Estimates, from a fitted model

For each compound: ML-estimated melting point [K]; ML-estimated Debye temperature [K]; ML-estimated thermal conductivity [W/(m K)]
Na3TbF6 is 1180 373 2.34
ScBi (scandium monobismuthide) is 1947 220 22.9
titanium vanadium sulfide Ti0.62V0.4S2 is 1346 325 3.70
KHo3Ge2O8F2 is 1921 402 2.21
scandium boride Sc3B is 1653 408 12.5
HB2 is 899 769 23.9
potassium tin iodide KSn2I5 is 617 117 0.416
EuSCl is 1362 245 1.94
CoInGaTe4 is 1019 193 1.83
rubidium sodium iodide RbNaI2 is 817 126 0.95
CsC2N3 (caesium dicyanamide) is 564 171 2.79
ZnGeF6 is 910 370 4.56
erbium lutetium silicide Er0.3Lu0.7Si1.67 is 1777 371 15.0
S5Si3 is 934 254 6.5
DySe (dysprosium monoselenide) is 2468 217 20.8
LaWO2F5 is 1037 276 1.47
molybdenum nitride Mo0.99N0.01 is 2811 452 136
Lu4SiO8 is 2450 403 3.20
Rb2LaCl5 is 950 190 0.86
AgAlP2S6 is 931 249 1.82
Si2O is 1329 527 20.6
BaIn2GeSe6 is 1162 191 0.54
TaSbRh is 1709 237 5.00
Na3Er4Re3Se6O30 is 1075 297 1.35